| formula | theory | remark | electron injection barrier [eV] |
|---|---|---|---|
| Y0.8Sr0.2O1.2N0.13 on Si | ML-r2SCAN with hybrid band edges | a learned potential made the glass; this method failed a lab check | 1.28 |